SrGeSO6(0001) (No. 149) (from the bulk band edges) was studied in ML-r²SCAN, where its ionization potential (IP) equals 3.99 eV.

Within ML-r2SCAN+rVV10, K7AtSeBr4(110) (No. 141) (from the bulk band edges) is found to have an ionization potential (IP) of 4.15 eV.

Within ML-HSE06, Ni3Sn3Te3PtSeO23(011) (No. 14) (from the bulk band edges) is found to have an ionization potential (IP) of 8.18 eV.

The (10-2) surface of MoO3 (P-1) (from the bulk band edges) was studied in ML-r2SCAN+rVV10, where its ionization potential (IP) equals 8.50 eV.

Within ML-r2SCAN+rVV10, InBiO3(02-21) (No. 147) (from the bulk band edges) is found to have an ionization potential (IP) of 6.02 eV.

Ca3AsI3(100) (No. 214) (from the bulk band edges) was studied in ML-HSE06, where its ionization potential (IP) equals 5.24 eV.

Within ML-HSE06, In4Bi2O9(0001) (No. 165) (from the bulk band edges) is found to have an ionization potential (IP) of 5.26 eV.

InLaO3(10-11) (No. 194) (from the bulk band edges) was studied in ML-HSE06, where its ionization potential (IP) equals 5.63 eV.

InYBa2O5(100) (No. 36) (from the bulk band edges) was studied in ML-HSE06, where its ionization potential (IP) equals 5.07 eV.

Within ML-r2SCAN+rVV10, ordered In0.5Al0.5Sb(001) (No. 115) (from the bulk band edges) is found to have an ionization potential (IP) of 4.57 eV.

U2La4Cs6Se3S9(001) (No. 12) (from the bulk band edges) was studied in ML-HSE06, where its ionization potential (IP) equals 1.83 eV.

Within ML-HSE06, AlTeSe(010) (No. 14) (from the bulk band edges) is found to have an ionization potential (IP) of 5.44 eV.

Er2BaO4(001) (No. 62) (from the bulk band edges) was studied in ML-HSE06 (remark: 4f levels left out), where its ionization potential (IP) equals 5.79 eV.

CuYOBr2(100) (No. 129) (from the bulk band edges) was studied in ML-r²SCAN, where its ionization potential (IP) equals 4.94 eV.

InLaBa3O6(10-11) (No. 167) (from the bulk band edges) was studied in ML-HSE06, where its ionization potential (IP) equals 4.51 eV.

Within ML-HSE06, VP2S9(101) (No. 128) (from the bulk band edges) is found to have an ionization potential (IP) of 6.53 eV.

Within ML-HSE06, Mn3CaSi2O8(100) (No. 31) (from the bulk band edges) is found to have an ionization potential (IP) of 5.75 eV.

Al2SrAs2O7(11-20) (No. 167) (from the bulk band edges) was studied in ML-HSE06, where its ionization potential (IP) equals 7.40 eV.

Within ML-HSE06, ScAgO2(10-11) (No. 164) (from the bulk band edges) is found to have an ionization potential (IP) of 5.28 eV.

Cr2ZrO8(001) (No. 14) (from the bulk band edges) was studied in ML-r²SCAN, where its ionization potential (IP) equals 8.98 eV.

Within ML-r2SCAN+rVV10, MgSe(210) (No. 225) (from the bulk band edges) is found to have an ionization potential (IP) of 5.54 eV.

Within ML-r2SCAN+rVV10, ordered CdSe0.5S0.5(110) (No. 122) (from the bulk band edges) is found to have an ionization potential (IP) of 6.11 eV.

Within ML-HSE06, C8H11N7O5(010) (No. 2) (from the bulk band edges) is found to have an ionization potential (IP) of 6.68 eV.

Ni2CsSiAsO7(2-1-16) (No. 148) (from the bulk band edges) was studied in ML-r2SCAN+U, where its ionization potential (IP) equals 6.00 eV.

GaSr3P3(001) (No. 64) (from the bulk band edges) was studied in ML-r2SCAN+rVV10, where its ionization potential (IP) equals 3.42 eV.

Within ML-r²SCAN, the (001) surface of BaSi2O5 (C2/c) (from the bulk band edges) is found to have an ionization potential (IP) of 5.18 eV.

Within ML-HSE06, PaKCs2Se4(10-1) (No. 10) (from the bulk band edges) is found to have an ionization potential (IP) of 4.38 eV.

ZnCu2SiTe4(001) (No. 121) (from the bulk band edges) was studied in ML-r2SCAN+rVV10, where its ionization potential (IP) equals 4.46 eV.

ScCoH3Br3(101) (No. 2) (from the bulk band edges) was studied in ML-r2SCAN+rVV10, where its ionization potential (IP) equals 6.71 eV.

Within ML-r2SCAN+U, MnBa2B6O12(0001) (No. 148) (from the bulk band edges) is found to have an ionization potential (IP) of 3.96 eV.

Within ML-r2SCAN+U, FeEuO3(121) (No. 62) (from the bulk band edges) is found to have an ionization potential (IP) of 6.03 eV.

Within ML-r²SCAN, the (10-11) surface of CoIrF6 (R-3) (from the bulk band edges) is found to have an ionization potential (IP) of 7.07 eV.